At the ML-r2SCAN+rVV10 level, amorphous hafnium niobium oxide (Nb/(Hf+Nb) = 0.32) (remark: a learned potential made the glass) shows a formation energy per atom (E_form) of -3.44 eV atom⁻¹. According to ML-r2SCAN, amorphous In64Ca36 oxide (remark: a learned potential made the glass) has a total dielectric constant (electronic + ionic) of 14.6. At the ML-r2SCAN level, Ba2InSbO6 (space group I4/m, No. 87) shows an αV/3 at room temperature of 9.2 ×10⁻⁶ K⁻¹. According to ML-r2SCAN+rVV10, Au2RuO5 (space group Pbam) has an enthalpy of formation of -0.50 eV atom⁻¹. According to ML-r2SCAN, Hf3MnFe8 (space group P3m1) has an αV/3 at room temperature of 9.2 ×10⁻⁶ K⁻¹. At the ML-r2SCAN level, amorphous tin zinc tungsten oxide (Zn/(Sn+Zn+W) = 0.37, W/(Sn+Zn+W) = 0.19) (remark: a learned potential made the glass) shows a total dielectric constant (electronic + ionic) of 14.7. At the ML-r2SCAN level, Ti3CuAl3 (space group C2/m, No. 12) shows a predicted bandgap of 0.00 eV. At the ML-r2SCAN level, RbGeON (space group C2, No. 5) shows a low-frequency dielectric constant of 8.2. According to ML-r2SCAN+rVV10, amorphous Cu51Zn35Si14 oxide (remark: a learned potential made the glass) has a tensile modulus of 78 GPa. At the ML-r2SCAN+U level, CoV3O8 (space group C2) (remark: without LO-TO splitting) shows a highest Γ-point phonon frequency of 983 cm-1. According to an ML model of a dielectric-dependent hybrid+SOC, Ba0.5Sr0.5Zr0.25Hf0.75O3/BiScO3 on PbHfO3(001) (remark: this method failed a lab check) has a conduction-band edge of BiScO3 above that of Ba0.5Sr0.5Zr0.25Hf0.75O3 of -1.30 eV. At the ML-r2SCAN level, a W3Pb/amorphous Al2O3 stack, with 2 interfacial O atoms per nm² (remark: a learned potential made the glass) shows an unrelaxed work of adhesion of 1.12 J m⁻². According to ML-r2SCAN, Mg6AlSn (space group P4/mmm, No. 123) has a bulk modulus B0 of 47.1 GPa. At the ML-r2SCAN level, Ca4Au3Al (space group Pmm2, No. 25) shows an enthalpy of formation of -0.69 eV atom⁻¹. According to ML-r2SCAN, KCdAsBr6(11-23) surface (space group P312, No. 149) has a VBM depth below vacuum of 6.52 eV. According to an ML model of the study of adsorption in HSE06+D4 (starting from r2SCAN's structures), Y6Co2Hg(121) surface (space group Immm, No. 71) has an E_ads of CO (HSE06+D4) of -3.08 eV.